{"compound": "rhombohedral Fe2Au4InSb", "space_group": "R-3m, No. 166", "method": "ML-r2SCAN", "sunlight absorbed by an opaque piece [%]": 31.5}
{"compound": "tetragonal SmCo4B4", "space_group": "P42/nmc, No. 137", "method": "ML-r2SCAN", "sunlight absorbed by an opaque piece [%]": 44.5}
{"compound": "tetragonal FeCoAl4", "space_group": "I41/amd, No. 141", "method": "ML-r2SCAN", "sunlight absorbed by an opaque piece [%]": 47.0}
{"compound": "NbRuPtGa", "space_group": "I-4m2", "method": "ML-r2SCAN", "sunlight absorbed by an opaque piece [%]": 43.8}
{"compound": "tetragonal TiZn2Pb", "space_group": "P4/mmm, No. 123", "method": "ML-r2SCAN", "sunlight absorbed by an opaque piece [%]": 45.2}
{"compound": "tetragonal ZrCu3Hg2Bi2Pt13", "space_group": "P4/mmm, No. 123", "method": "ML-r2SCAN", "sunlight absorbed by an opaque piece [%]": 34.6}
{"compound": "orthorhombic SrMgIn", "space_group": "Pnma, No. 62", "method": "ML-r2SCAN", "sunlight absorbed by an opaque piece [%]": 40.7}
{"compound": "orthorhombic YHf2RhPt2Cu3", "space_group": "Amm2, No. 38", "method": "ML-r2SCAN", "sunlight absorbed by an opaque piece [%]": 42.3}